Surrogate-model predictions

Compound  Symmetry  System  Method  Kinetic barrier to long-range diffusion [eV]
CdTe  F-43m  Mo atom at an interstitial site carrying total charge +1, zinc-blende  ML-estimated r2SCAN  0.76